According to ML-r2SCAN with HSE06 band edges, a C-for-P substitution (CP) in CuSi₂P₃ (Cc, monoclinic) (at the allowed chemical potentials that minimize its formation energy) (remark: further charges may be stable) has a formation energy (EF = Eg/2) of 1.41 eV. According to ML-DFT (PBEsol), RuGe (Pm3̄m, cubic) has an E_f of -0.27 eV atom⁻¹. According to ML-r2SCAN+rVV10, Ti₃Ge₂Pt₁₀Se₃₀ (C2/m, monoclinic) has a Drude plasma frequency of 0.75 eV. According to ML-r2SCAN+rVV10, non-crystalline B₀.₆₁C₀.₂₁H₀.₁₈ (2.052 g/cm3) (remark: a learned potential made the glass) has a formation energy of 0.22 eV atom⁻¹. According to ML-r2SCAN meta-GGA, an amorphous SiO₂/HfO₂ gate stack with 50% Ag–50% Ba oxide dipole layer (remark: a learned potential made the glass; this method failed a lab check; the HfO2 is largely crystalline) has a Vth change of -1.222 V. According to ML-r2SCAN+rVV10 with HSE06 band edges, the Nb (100)/BaAu₂O₄ (112) interface (remark: this method failed a lab check) has an electron injection barrier of 1.13 eV. At the ML model of the study of a defect (r2SCAN+rVV10, against HSE06's band edges) level, a N-for-O substitution (NO) in PbO (lead(II) oxide) (Pbcm, orthorhombic) (remark: further charges may be stable) shows a ΔHf of the defect at EF = E_VBM + Eg/2 in its most favorable growth limit of 2.64 eV. At the ML-r2SCAN meta-GGA level, BaV₂O₆ (barium metavanadate) (C2/m, monoclinic) shows a Tr(κL)/3 of the isotopically pure material at 300 K (BTE, r2SCAN functional) of 2.12 W/(m·K). According to ML-r2SCAN+rVV10 with HSE06 band edges, antisite Ge on the In sublattice (GeIn) in BeIn₂GeAs₄ (I4̄2m, tetragonal) (remark: further charges may be stable) has a (0/+1) CTL above the VBM of 0.80 eV. According to ML-r2SCAN+rVV10 with HSE06 band edges, Ni(111) on AlN(11−20) (wurtzite structure) has an electron injection barrier of 3.10 eV. At the ML-r2SCAN meta-GGA level, the (100) surface of Mn6RhPt (P4/mmm) shows a surface energy of 1.91 J m⁻². At the ML-r2SCAN meta-GGA level, Sr₃Pd₇Ga₂ (R3̄m, rhombohedral) shows a G-modulus of 38.6 GPa. At the ML-r2SCAN+rVV10 level, CaPO₃F·2H₂O (P1̄, triclinic) shows a conduction-band effective mass of 0.54 m_0. At the ML-r2SCAN+rVV10 with HSE06 band edges level, a Bi (0001)/YAlO₃ (001) (orthorhombic perovskite structure) stack shows an electron injection barrier of 3.82 eV. According to ML-r2SCAN+rVV10 with HSE06 band edges, I-42m Cu2CdGeTe4(110) on Cmm2 V2MoO8(010) has a barrier height for holes going from Cu₂CdGeTe₄ to V₂MoO₈ of 1.65 eV. At the ML-r2SCAN meta-GGA level, NaTmTeSe (P21) (remark: 4f levels left out) shows a predicted band gap of 1.88 eV. According to ML-HSE06+SOC, the Ga₀.₆₂₅Al₀.₃₇₅As/MgTe₀.₁₂₅S₀.₈₇₅ interface (substrate: AlAs₀.₈₇₅P₀.₁₂₅(001)) (remark: this method failed a lab check) has a barrier height for holes going from Al₀.₃₇₅Ga₀.₆₂₅As to MgS₀.₈₇₅Te₀.₁₂₅ of 1.45 eV. According to ML-HSE06 hybrid DFT, LaScAs₂ (Pc, monoclinic) has a predicted band gap of 0.00 eV. At the ML-HSE06+SOC level, the In₀.₁₂₅Al₀.₁₂₅Ga₀.₇₅As/Zn₀.₃₇₅Mg₀.₆₂₅Se₀.₇₅Te₀.₂₅ interface (substrate: ZnTe(001)) (remark: this method failed a lab check) shows a barrier height for electrons going from In₀.₁₂₅Al₀.₁₂₅Ga₀.₇₅As to Zn₀.₃₇₅Mg₀.₆₂₅Se₀.₇₅Te₀.₂₅ of 0.81 eV. According to ML-r2SCAN meta-GGA, CaZrO₃ (calcium zirconate) (R3̄, rhombohedral) has a Tr(κL)/3 of the isotopically pure material at 300 K (BTE, r2SCAN functional) of 9.7 W/(m·K). At the ML model of a dielectric-dependent hybrid+SOC level, β-Al0.5In0.25Ga1.25O3/β-Al0.5Ga1.5O3 on β-Al0.5In0.5GaO3(001) (remark: this method failed a lab check) shows a barrier height for electrons going from β-Al₀.₅In₀.₂₅Ga₁.₂₅O₃ to β-Al₀.₅Ga₁.₅O₃ of 0.12 eV. According to ML-r2SCAN meta-GGA, ZrNb₅ZnFe₃PdAu (Cm, monoclinic) has an electrical resistivity at 300 K of 90 μΩ·cm. At the ML-r2SCAN meta-GGA level, the (001) surface of KMgFeAs2 (I-4m2) shows a surface energy of 0.29 J m⁻². According to ML-r2SCAN meta-GGA, a MgLa/AlSb (001) Schottky junction has an areal energy density of the interface of -1.30 J m⁻². According to ML-r2SCAN on a learned potential's paths, vacancy-mediated B self-diffusion in VB₂ (vanadium diboride) (I4₁/amd, tetragonal) (path: the easiest) has a migration barrier of 1.01 eV. At the ML-r2SCAN+rVV10 level, Pmmn Ag3Sn(001) on P42/mnm MnO2(100) (remark: this method failed a lab check) shows a work per unit area to separate the interface into two free surfaces of 1.43 J m⁻². At the ML-r2SCAN meta-GGA level, the (105) surface of MgRhIn (I4mm) shows a work function φ of 4.03 eV. At the ML model of a learned potential level, non-crystalline Si₀.₆₆Mg₀.₂₆Sc₀.₀₈O₁.₃₇N₀.₂₂ shows a mass density of 2.65 g cm⁻³. According to ML-r2SCAN+rVV10, non-crystalline La₂O₃-SiO₂-ZrO₂ (molar ratio 25.8:45.3:28.9) (remark: a learned potential made the glass) has a modulus of elasticity in tension of 87 GPa. At the ML-r2SCAN+rVV10 level, the GaS (0001)/SnO₂ (110) interface, lattice match 4 (remark: this method failed a lab check) shows a work per unit area to separate the interface into two free surfaces of 0.32 J m⁻². At the ML-DFT (PBEsol) level, the (011̄8) Mg₂Ni₃As surface (R3̄m, rhombohedral) shows a work function φ of 4.13 eV. At the ML-r2SCAN+rVV10 level, Rb₂Ge₂Se₅ (C2/c, monoclinic) shows a predicted band gap of 2.03 eV.